Estimates for ideal, clean interfaces

## Pm-3m BaSnO3(110) on I-42d CdSiAs2(101)
surrogate r²SCAN+rVV10 results
ideal work of separation (W_sep): 0.73 J m⁻²

## tetragonal ZrAl3(101) on a tetragonal TiAlN2(001) [rock salt (100)] substrate
surrogate r²SCAN+rVV10 results
ideal work of separation (W_sep): 2.15 J m⁻²

## cubic SrTiO3(100) on an orthorhombic AgCuS(010) substrate
surrogate r²SCAN+rVV10 results
ideal work of separation (W_sep): 0.48 J m⁻²

## Fm-3m CaSe(100) on C2/m Zn2V2O7(110)
surrogate r²SCAN+rVV10 results
ideal work of separation (W_sep): 0.72 J m⁻²

## Fm-3m Co2FeAl(110) on P-4m2 Ga2AsP(112) [zincblende (110)]
surrogate r²SCAN+rVV10 results
remark: this method failed a lab check: work of separation
ideal work of separation (W_sep): 2.34 J m⁻²

## trigonal SnS2(0001) on a hexagonal Na3P(0001) substrate
surrogate r²SCAN+rVV10 results
ideal work of separation (W_sep): 0.63 J m⁻²

## Pmmn Cu3Sn(100) on P63mc GaN(0001)B
surrogate r²SCAN+rVV10 results
remark: this method failed a lab check: work of separation
ideal work of separation (W_sep): 2.2 J m⁻²

## B-terminated MgB2(10−14) covered by Ni(111)
surrogate r²SCAN+rVV10 results
remark: this method has passed no lab check, and failed one on pairs that react
separation work: 3.18 J m⁻²